A fitted model's guesses for known or invented materials (not simulated directly):

W5ReSi12 in Cmme, (201) surface / ML-DFT (r2SCAN) / work function: 4.68 eV
K₂Mo₉N₁₂ in P3̄1m, no. 162 / ML-DFT (r2SCAN) / bulk modulus B: 192 GPa
IrO₂/4H-SiC(0001̄) stack / ML-DFT (r2SCAN) / interfacial energy: -3.73 J m-2
Sc₂IrGa₃ in Cm, no. 8 / ML-DFT (r2SCAN) / ωp: 3.63 eV
Ni₂PdGa in P4/mmm, no. 123 / ML-DFT (r2SCAN) / bulk modulus B: 190 GPa
Tb₂TeS₂ in Immm, no. 71 / ML-r2SCAN+rVV10 (remark: 4f levels left out) / predicted band-gap energy: 2.06 eV
HfSiO₄(101) covered by Cu(111) / ML-r2SCAN+rVV10 (remark: this method failed a lab check) / interface separation energy: 1.09 J m-2
V₆Sn₂Bi₃Sb₃O₂₈ in C2, no. 5 / ML-hybrid DFT (HSE06) / high-frequency dielectric constant ε∞: 4.52